- CuYTeS (P21/c, monoclinic), (10-1) surface, from the bulk band edges: ML-HSE06 electron affinity 3.77 eV
- Ge2FeAs3O12 (Imm2, orthorhombic): ML-r2SCAN+U lattice vibrational free energy at 50 K 77.1 meV atom⁻¹
- Ba7PbB6O18 (R-3, rhombohedral): ML-r2SCAN polaron binding energy for electrons 192 meV
- Zn3La2Ge3 (Pmmm, orthorhombic): ML-r2SCAN spectral reflectance R(λ) at 633 nm 69.4 %